Machine-learning estimates, not calculations

- diamond-cubic C, arsenic hopping between interstitial positions, -1 charge state: surrogate r2SCAN migration barrier 5 eV
- β-Ga₂O₃, barium hopping between interstitial positions, +2 charge state: surrogate r2SCAN migration barrier 1.09 eV
- zircon-type ZrSiO₄, carbon hopping between interstitial positions, +4 charge state: surrogate r2SCAN migration barrier 1.92 eV
- 4H-SiC, bismuth hopping between interstitial positions, +1 charge state: estimated r2SCAN migration barrier 2.22 eV
- GaAs in F-43m, Fe migration by the interstitial mechanism, zinc-blende, charge +3: surrogate HSE06 migration barrier 0.91 eV
- rutile GeO₂, vacancy-mediated indium diffusion on the germanium sublattice, -5 charge state: estimated r2SCAN migration barrier 2.45 eV
- rutile TiO₂, arsenic hopping between interstitial positions, +3 charge state: surrogate HSE06 migration barrier 1.15 eV
- bcc W, vacancy-mediated nitrogen diffusion on the tungsten sublattice: ML-predicted r2SCAN migration barrier 1.92 eV
- zincblende ZnSe, indium hopping between interstitial positions, +1 charge state: ML-HSE06 migration barrier 0.95 eV
- orthorhombic Si₂N₂O, gallium hopping between interstitial positions, +3 charge state: ML-predicted r2SCAN migration barrier 0.73 eV
- ZnTe in F-43m, P migration by the interstitial mechanism, zinc-blende, charge 0: ML-estimated r2SCAN migration barrier 0.45 eV
- rhombohedral LaAlO₃, gallium hopping between interstitial positions, +3 charge state: estimated HSE06 migration barrier 0.88 eV
- zincblende BAs, vacancy-mediated germanium diffusion on the boron sublattice, +2 charge state: surrogate r2SCAN migration barrier 4.22 eV
- hexagonal La₂O₃, sulfur hopping between interstitial positions, neutral: ML-predicted r2SCAN migration barrier 0.88 eV
- ZrO2 in P42/nmc, He migration by the interstitial mechanism, tetragonal, charge 0: ML-predicted r2SCAN migration barrier 1.18 eV
- zincblende AlAs, phosphorus hopping between interstitial positions, +1 charge state: ML-estimated r2SCAN migration barrier 0.84 eV
- wurtzite BeO, molybdenum hopping between interstitial positions, neutral: ML-predicted r2SCAN migration barrier 1.64 eV
- θ-Al₂O₃, vacancy-mediated phosphorus diffusion on the oxygen sublattice, -1 charge state: ML-predicted HSE06 migration barrier 4.35 eV
- monoclinic HfO₂, vacancy-mediated silicon diffusion on the oxygen sublattice, -2 charge state: estimated HSE06 migration barrier 3.58 eV
- bixbyite Y₂O₃, arsenic hopping between interstitial positions, +5 charge state: ML-estimated r2SCAN migration barrier 2.17 eV
- hexagonal BN, cobalt hopping between interstitial positions, neutral: ML-r2SCAN migration barrier 0.19 eV
- rutile SnO₂, vacancy-mediated manganese diffusion on the tin sublattice, -3 charge state: surrogate r2SCAN migration barrier 3.14 eV
- wurtzite ZnO, nitrogen hopping between interstitial positions, -1 charge state: ML-estimated r2SCAN migration barrier 1.57 eV
- cuprite Cu₂O, iron hopping between interstitial positions, +1 charge state: surrogate HSE06 migration barrier 0.5 eV